* Al2AsLiSe2 in I-4m2, tetragonal, temperature: 300: ML-r²SCAN Tr(κL)/3 of the isotopically pure material at 300 K (BTE, r2SCAN functional) 28.7 W/mK
* 1L-h-BN contacted by Ta2Se: ML-r²SCAN+rVV10 ideal work of separation (unrelaxed) 0.30 J/m^2